Compound & Symmetry & System & Functional & Remark & Result \\
\hline
VNi$_2$Ga in contact with H-terminated diamond(001) & - & - & ML-r2SCAN with HSE06 band edges & this method failed a lab check & p-type SBH 0.5 eV \\
rhombohedral Mg$_4$Se$_3$S & R3m & temperature: 300 K & ML-r2SCAN+rVV10 & - & percent of lattice heat conduction due to interband phonon tunneling 1 \\
monoclinic TiFeNb$_4$ & C2/m & - & ML-r2SCAN meta-GGA & - & E-modulus 122 GPa \\
AgNiSbS3 & P212121 & C on Sb's site & ML-r2SCAN with HSE06 band edges & further charges may be stable & E$_c$ − ε(0/−) 1.0 eV \\
ScV3Sb2 & I4mm & - & ML-r2SCAN meta-GGA & - & phonon contribution to the Helmholtz free energy (T = 1000 K) -372 meV per atom \\
orthorhombic SrCa$_2$Au$_4$ & Immm & - & ML-r2SCAN meta-GGA & - & lowest unscreened intraband plasma energy over electric-field directions 3.6 eV \\
cubic CuHSe & P2$_1$3 & - & ML-r2SCAN+rVV10 & - & cell volume per atom 15 A^3/atom \\
Y3SiSe & P21/m & - & ML-r2SCAN meta-GGA & - & product of resistivity and electron mean free path along the most favourable axis 30 ×10⁻¹⁶ Ω m² \\
rhombohedral AgYSe$_2$ & R3m & temperature: 300 K & ML-r2SCAN+rVV10 & - & lattice thermal conductivity along [001] 0.9 W/m·K \\
tetragonal HfV$_2$In$_4$ & I4/mmm & - & ML-r2SCAN meta-GGA & - & 11 component of the elastic stiffness tensor in Voigt notation 167 GPa \\
double perovskite Ca$_2$InSbO$_6$ & - & - & ML-r2SCAN meta-GGA & - & band strength A of the most intense IR absorption 896 km/mol \\
SrSbNbO6 & P312 & - & ML-r2SCAN meta-GGA & - & estimated dE_g^dir/d ln V -0.9 eV \\